Machine-learning estimates, not calculations

Formula; Functional; Remark; Work of separation [J/m²]
TbHg(110) deposited on Y2MoO6(100); ML-r²SCAN+rVV10; this method failed a lab check: work of separation; 2.2
I41/amd Sn(110) on Pmna PdP2O6(010); ML-r²SCAN+rVV10; this method failed a lab check: work of separation; 0.7
PdTe(10-10) deposited on KErS2(10-14); ML-r²SCAN+rVV10; this method failed a lab check: work of separation; 0.4
P63/mmc PtSb(10-11) on Im-3m Mo(100); ML-r²SCAN+rVV10; -; 3.9
P63/mmc InGaO3(11-20) on I4/mmm BaO2(001); ML-r²SCAN+rVV10; -; 0.7
Pm-3m ScRh3(100) on P63/mmc Co(10-10); ML-r²SCAN+rVV10; -; 4
Ag2F(01-11) deposited on YH2(111); ML-r²SCAN+rVV10; -; 2.5
CuPd(110) on V2O5(001) (shcherbinaite structure); ML-r²SCAN+rVV10; this method failed a lab check: a work of adhesion's change between two substrates; 0.9
TiRe(110) deposited on cubic CdSe(110); ML-r²SCAN+rVV10; this method failed a lab check: work of separation; 2.3
LuIr2(111) deposited on Cu3Au(100); ML-r²SCAN+rVV10; -; 3.8
AuSn(0001) deposited on V2GaC(0001); ML-r²SCAN+rVV10; -; 3.3
HoRh(110) deposited on Zr9S2(001); ML-r²SCAN+rVV10; -; 3.1
Cu(110) deposited on Pd2Si(10-10); ML-r²SCAN+rVV10; -; 3.3
Fm-3m ZrB12(111) on P63/mmc Ti2GaC(0001); ML-r²SCAN+rVV10; -; 8.3
Ru(10-10) deposited on Na(110); ML-r²SCAN+rVV10; -; 1.8
Fm-3m YSe(100) on Fd-3m SrPd2(111); ML-r²SCAN+rVV10; -; 1.2
Os(0001) deposited on W2B(101); ML-r²SCAN+rVV10; this method has passed no lab check, and failed one on pairs that react; 5.7
Pd3B(010) deposited on ε-GaSe(0001); ML-r²SCAN+rVV10; this method failed a lab check: work of separation; 0.9
Ru4Si3(001) deposited on ZnSnF6(01-12); ML-r²SCAN+rVV10; this method failed a lab check: work of separation; 0.8
Mo3Te4(10-11) deposited on PbF2(110); ML-r²SCAN+rVV10; this method failed a lab check: work of separation; 0.3
Fe3O4(100) deposited on K2Te(110); ML-r²SCAN+rVV10; this method failed a lab check: work of separation; 0.7
TiN(001) deposited on YAlO3(100); ML-r²SCAN+rVV10; this method failed a lab check: a work of adhesion's change between two substrates; 1.4
Ba3SnO(110) deposited on Nb2GaC(0001); ML-r²SCAN+rVV10; -; 1.6
Ir3Si4(100) deposited on monoclinic MoO2(100); ML-r²SCAN+rVV10; -; 2.1
Ti3AlC2(0001) deposited on FePt(101); ML-r²SCAN+rVV10; -; 4.7
In(101) deposited on Ti-terminated CaTiO3(010); ML-r²SCAN+rVV10; this method failed a lab check: a work of adhesion's change between two substrates; 0.6
YH2(110) deposited on rhombohedral LaAlO3(10-14); ML-r²SCAN+rVV10; this method failed a lab check: work of separation; 1.6
GaP(111)A deposited on Bi2Te2S(0001); ML-r²SCAN+rVV10; -; 0.3
Al(111) deposited on BiTi8O7(010); ML-r²SCAN+rVV10; -; 1.5
F-43m YNiBi(100) on Pm-3m RbCaF3(110); ML-r²SCAN+rVV10; -; 0.9
HfSiS(001) deposited on Y2C3(100); ML-r²SCAN+rVV10; -; 1.4
Hf5Ge3(10-10) deposited on Ta(100); ML-r²SCAN+rVV10; -; 4.4